# Approximate values from a learned model for known or invented materials (not first-principles results)

RhTiTaO₆ (P4₂nm, #102)
functional: ML-r²SCAN, quasi-harmonic to first order
mean linear thermal expansion coefficient at 300 K from r2SCAN: 4.0 ppm/°C

FeRu₇ (Im3̄m, #229)
functional: ML-r²SCAN, quasi-harmonic to first order
mean linear thermal expansion coefficient at 300 K from r2SCAN: 7.5 ppm/°C

Sc5SiO5 (C2/m)
functional: ML-r²SCAN, quasi-harmonic to first order
mean linear thermal expansion coefficient at 300 K from r2SCAN: 8.6 ppm/°C

Co₃NiZn₈ (P4/mcc, #124)
functional: ML-DFT (r2SCAN)
α_V/3 at 300 K: 15.8 ppm/°C

Ca3LaGe6Ir5 (Pnnm)
functional: ML-r²SCAN, quasi-harmonic to first order
mean linear thermal expansion coefficient at 300 K from r2SCAN: 10.2 ppm/°C

HfPd₄Si₂ (P4₂/mnm, #136)
functional: ML-DFT (r2SCAN)
α_V/3 at 300 K: 10.8 ppm/°C

Na2TiO3 (Pc)
functional: ML-DFT (r2SCAN)
α_V/3 at 300 K: 16.9 ppm/°C

Sc₂ZrN₃ (Immm, #71)
functional: ML-r²SCAN, quasi-harmonic to first order
mean linear thermal expansion coefficient at 300 K from r2SCAN: 6.9 ppm/°C

TiSi (P213)
functional: ML-DFT (r2SCAN)
α_V/3 at 300 K: 8.7 ppm/°C

LaY₂Mg₄Zn₆Pt₉ (Pnma, #62)
functional: ML-r²SCAN, quasi-harmonic to first order
mean linear thermal expansion coefficient at 300 K from r2SCAN: 12.3 ppm/°C

Ag₆ZnSi (P6̄m2, #187)
functional: ML-r²SCAN, quasi-harmonic to first order
mean linear thermal expansion coefficient at 300 K from r2SCAN: 24.0 ppm/°C

LiHoCdP₂ (P3m1, #156)
functional: ML-DFT (r2SCAN)
α_V/3 at 300 K: 13.6 ppm/°C